Estimates, from a fitted model

# ML-estimated Young's modulus [GPa]; ML-estimated bulk modulus [gigapascals]; ML-estimated total thermal conductivity [W/(m K)]
SmFe6.83Ga5.17 is 170 125 8.3
Sn2NiHo is 100 90 20.0
BRh2 (space group R-3m) is 210 246 22.3
Ti2.56Rh0.44Al1.1C1.8 is 280 168 19.2
Y0.96Er0.04Fe2 is 110 103 10.8
VSn2S is 90 76 11.5
Ga2.29Ge0.71Fe is 160 107 3.80
Sc2V3N7 is 230 190 9.4
MnZrAs (space group Pnma) is 190 120 5.3
Ca3SbC3N3 is 61 51 3.92
Ca8Ti2C9N is 100 82 4.16
Sn5VNbTiTaZr is 160 115 3.12
Se0.1328Ti0.7522Cr0.112O0.0018 is 160 126 3.23
CrNbTaScHfC5 is 420 249 12.7
Ti3Sc2S3N2 (space group Fm-3m) is 210 150 5.9
Fe0.14Yb1.86Si2O7 is 180 148 4.82